Surrogate-model predictions

Formula	Method	Remark	Work of separation [J/m²]
I4/mcm Zr2Si(101) on Pm-3m LaPd3(100)	ML-r²SCAN+rVV10	-	3.88
B35 CoSn(20-21) on top of rock-salt NbN(100)	ML-r²SCAN+rVV10	-	1.98
hexagonal Hf2S(10-12) on top of tetragonal K2PdCl4(111)	ML-r²SCAN+rVV10	this method failed a lab check: work of separation	1.95
tetragonal Mo5Si3(110) on top of tetragonal TiGa3(101)	ML-r²SCAN+rVV10	-	3.4